A fitted model's guesses for materials that may not exist

Ti₂CCl₂/single-layer TiS₃ by ML-r2SCAN+rVV10 with HSE06 band edges (remark: this method failed a lab check) => Schottky barrier Φ_n 0.3 eV